Properties predicted by machine learning for materials that may not exist

Mn3Ti(NbO4)4 [P2_1, monoclinic] by ML-r²SCAN+U shifted to the HSE06 gap -> absorption coefficient at 589 nm from direct transitions 0.2 per μm